Predictions of a model fitted to DFT for possibly hypothetical materials (not calculations):

With ML-DFT (r2SCAN), we obtain for Fe2Al2TiSi2 [Pmm2] a vibrational free energy at 50 K of 52.0 meV per atom.